Neural-network predictions for possibly hypothetical materials

* GaAs/AlSb$_{0.0625}$As$_{0.9375}$ interface, pseudomorphic on InP(110): ML-HSE06 with spin–orbit coupling (remark: this method failed a lab check) electron barrier from the first layer into the second 0.69 eV
* In0.4375Al0.375Ga0.1875As/In0.375Al0.625P on GaAs(110): ML-HSE06 with spin–orbit coupling (remark: this method failed a lab check) electron barrier from the first layer into the second 0.08 eV
* In$_{0.25}$Al$_{0.3125}$Ga$_{0.4375}$N/AlN interface, pseudomorphic on GaN(0001): ML-HSE06 with spin–orbit coupling (remark: this method failed a lab check) electron barrier from the first layer into the second 1.65 eV
* Ga$_{0.25}$Al$_{0.75}$As/In$_{0.0625}$Al$_{0.875}$Ga$_{0.0625}$As interface, pseudomorphic on GaAs(001): ML-HSE06 with spin–orbit coupling (remark: this method failed a lab check) electron barrier from the first layer into the second -0.08 eV
* GaP$_{0.125}$As$_{0.875}$/In$_{0.0625}$Al$_{0.875}$Ga$_{0.0625}$As interface, pseudomorphic on GaAs(001): ML-HSE06 with spin–orbit coupling (remark: this method failed a lab check) electron barrier from the first layer into the second 0.08 eV
* In$_{0.1875}$Ga$_{0.8125}$As$_{0.0625}$Sb$_{0.9375}$/Ga$_{0.5625}$Al$_{0.4375}$Sb interface, pseudomorphic on GaSb(001): ML-HSE06 with spin–orbit coupling (remark: this method failed a lab check) electron barrier from the first layer into the second 0.53 eV
* GaSb$_{0.6875}$As$_{0.3125}$/In$_{0.6875}$Al$_{0.1875}$Ga$_{0.125}$As$_{0.125}$P$_{0.875}$ interface, pseudomorphic on InP(110): ML-HSE06 with spin–orbit coupling (remark: this method failed a lab check) electron barrier from the first layer into the second -0.21 eV
* ZnTe$_{0.5}$Se$_{0.5}$/Mg$_{0.5}$Cd$_{0.5}$S interface, pseudomorphic on InP(001): ML-HSE06 with spin–orbit coupling (remark: this method failed a lab check) electron barrier from the first layer into the second -0.39 eV
* Cd$_{0.9375}$Mg$_{0.0625}$S$_{0.125}$Te$_{0.875}$/MgTe interface, pseudomorphic on CdTe(001): ML-HSE06 with spin–orbit coupling (remark: this method failed a lab check) electron barrier from the first layer into the second 1.14 eV
* MgSe$_{0.0625}$S$_{0.9375}$/Ga$_{0.5}$Al$_{0.5}$As interface, pseudomorphic on GaAs(001): ML-HSE06 with spin–orbit coupling (remark: this method failed a lab check) electron barrier from the first layer into the second -0.01 eV
* Al$_{0.25}$In$_{0.75}$As/Mg$_{0.6875}$Hg$_{0.3125}$S interface, pseudomorphic on GaAs(001): ML-HSE06 with spin–orbit coupling (remark: this method failed a lab check) electron barrier from the first layer into the second -0.05 eV
* MgSe$_{0.75}$S$_{0.25}$/In$_{0.125}$Al$_{0.875}$As$_{0.5}$Sb$_{0.5}$ interface, pseudomorphic on In$_{0.875}$Al$_{0.125}$As(001): ML-HSE06 with spin–orbit coupling (remark: this method failed a lab check) electron barrier from the first layer into the second 0.06 eV